ML-r²SCAN gives a Ba2O28P6Zn(001) slab (space group I222) (from the bulk band edges) an ionization potential of 8.2 eV. ML-r²SCAN predicts that an Al2MoO6(001) slab (space group P42/mcm) (from the bulk band edges) has an ionization potential of 6.4 eV. ML-r2SCAN+rVV10 gives an Au3Ba2P3Sr4(241) slab (space group C2/c) (from the bulk band edges) an ionization potential of 3.1 eV. ML-HSE gives the (010) surface of CdCaSe2 (space group Cm) (from the bulk band edges) an ionization potential of 5.9 eV. ML-r²SCAN predicts that an O12TeY6(0001) slab (space group R-3) (from the bulk band edges) has an ionization potential of 6.5 eV. ML-r²SCAN gives a BaS6Sb4V2(010) slab (space group Pbca) (from the bulk band edges) an ionization potential of 4.2 eV. ML-r2SCAN+rVV10 gives an As2O3(011) slab (space group P-1) (from the bulk band edges) an ionization potential of 6.1 eV. ML-HSE predicts that the (11-1) surface of Sc4SeSO4 (space group P21/c) (from the bulk band edges) has an ionization potential of 5.7 eV.